At the ML-HSE06 level, a vacancy on the Si sublattice in monoclinic KSi2As3 in C2/c (remark: further charges may be stable) shows a (+1/0) CTL above the VBM of 0.22 eV.